Values estimated by a neural network for possibly hypothetical materials.

With ML-r²SCAN, we obtain for Co1 In8 Ir3 La6 (P-6) a second-order elastic constant C33 of 110 GPa.

Calculations on Rb2SiOTe2 (C2/m) with ML-r2SCAN with spin–orbit coupling yield a coefficient α of the SOC-induced valence-band spin splitting of 0.0000 eV Å.